Estimates for ideal, clean interfaces

Task: estimate the ML-estimated r2SCAN+rVV10 result for CsCl-type TiTc(100) on top of yellow TlI(001) (remark: this method failed a lab check: work of separation).
Answer: ideal work of separation 1.32 J/m2

Task: estimate the ML-estimated r2SCAN+rVV10 result for cubic VN(100) on top of cubic ZrRh₃(111).
Answer: ideal work of separation 2.64 J/m2

Task: estimate the ML-estimated r2SCAN+rVV10 result for Mn5Si3-type Ti₅Si₃(101̄1) on top of hexagonal Ho(101̄0).
Answer: ideal work of separation 3.03 J/m2

Q: What does ML-estimated r2SCAN+rVV10 give for monoclinic TaSb₂(101̄) on top of tetragonal TaP(001)?
A: The ideal work of separation is 2.67 J/m2.

Q: What does ML-estimated r2SCAN+rVV10 give for Im-3m Mo(100) on Fd-3m Ti2C(100)?
A: The ideal work of separation is 5.76 J/m2.

Q: What does ML-estimated r2SCAN+rVV10 give for orthorhombic ZrSi(010) on top of rhombohedral RbNdS₂(101̄1) (remark: this method failed a lab check: work of separation)?
A: The ideal work of separation is 0.38 J/m2.

Task: estimate the ML-estimated r2SCAN+rVV10 result for orthorhombic YGe(001) on top of hexagonal BaAg₅(112̄1).
Answer: ideal work of separation 1.58 J/m2

Q: What does ML-estimated r2SCAN+rVV10 give for P4/mmm Sr2Nb5O9(001) on I41/amd Sn(110)?
A: The ideal work of separation is 1.18 J/m2.